Crystal  Symmetry  Theory  Hole density of states mass [m_e]
trigonal Bi$_2$Sr$_2$Se$_5$  P$\bar{3}$m1  ML-r2SCAN+rVV10  0.77